Estimates from a network trained on simulations for real and hypothetical materials (not simulated directly)

According to ML-r2SCAN with HSE06 band edges, Ge at the Ca position in tetragonal CaMoO4 (space group I41/a, no. 88) (remark: further charges may be stable) has a (+1/0) level relative to the valence band maximum of 2.53 eV. According to ML-HSE06, a vacancy on the Sb sublattice in monoclinic Ba2SrSbP (space group C2/m, no. 12) (remark: further charges may be stable) has a (+1/0) level relative to the valence band maximum of 1.39 eV. At the ML-HSE06 level, interstitial Zn in MgZn3S4 (space group I-42m) (remark: further charges may be stable) shows a (+1/0) level relative to the valence band maximum of 2.78 eV. According to ML-r2SCAN with HSE06 band edges, a vacancy on the Bi sublattice in monoclinic BiInO3 (space group C2/m, no. 12) (remark: further charges may be stable) has a (+1/0) level relative to the valence band maximum of 0.85 eV. At the ML-r2SCAN with HSE06 band edges level, Rh at the Sc position in orthorhombic ScAlO3 (space group Pnma, no. 62) (remark: further charges may be stable) shows a (+1/0) level relative to the valence band maximum of 1.33 eV. At the ML-r2SCAN+rVV10 with HSE06 band edges level, Ni at the Cd position in tetragonal Mg2Cd3Se5 (space group I-4m2, no. 119) (remark: further charges may be stable) shows a (+1/0) level relative to the valence band maximum of 0.30 eV. At the ML-DD-RSH-CAM level, O vacancy in C12H12N2O4 (space group P-1) (remark: further charges may be stable) shows a (+1/0) level relative to the valence band maximum of 1.35 eV. At the ML-r2SCAN+rVV10 with HSE06 band edges level, Se on Mn's site in Cd3MnSe4 (space group P-43m) (remark: further charges may be stable) shows a (+1/0) level relative to the valence band maximum of 0.53 eV. According to ML-r2SCAN+rVV10 with HSE06 band edges, a Zn-on-Ga antisite defect in monoclinic ZnGa2Se2S2 (space group P21/m, no. 11) (remark: further charges may be stable) has a (+1/0) level relative to the valence band maximum of 0.24 eV. At the ML-DD-RSH-CAM level, N at the Ge position in monoclinic GeSe2 (space group P21/c, no. 14) (remark: further charges may be stable) shows a (+1/0) level relative to the valence band maximum of 1.29 eV. According to ML-r2SCAN with HSE06 band edges, a vacancy on the Y sublattice in triclinic Y3NaO6 (space group P-1, no. 2) (remark: further charges may be stable) has a (+1/0) level relative to the valence band maximum of 1.10 eV. At the ML-DD-RSH-CAM level, interstitial Ge in α-Ge3N4 (remark: further charges may be stable) shows a (+1/0) level relative to the valence band maximum of 3.89 eV. At the ML-r2SCAN with HSE06 band edges level, Y on Sr's site in Cs6Sr3Gd2Mg3F24 (space group I41/a) (remark: further charges may be stable) shows a (+1/0) level relative to the valence band maximum of 7.66 eV. According to ML-r2SCAN with HSE06 band edges, Er at the Zn position in orthorhombic ZnSn2O5 (space group Cmcm, no. 63) (remark: further charges may be stable; 4f levels left out) has a (+1/0) level relative to the valence band maximum of 2.70 eV. At the ML-HSE06 level, a Fe-on-Ra antisite defect in rhombohedral RaFe2O(BO3)2 (space group R-3c, no. 167) (remark: further charges may be stable) shows a (+1/0) level relative to the valence band maximum of 1.61 eV. At the ML-HSE06 level, a Ga-on-Li antisite defect in monoclinic LiGaSi2O6 (space group C2/c, no. 15) (remark: further charges may be stable) shows a (+1/0) level relative to the valence band maximum of 4.49 eV.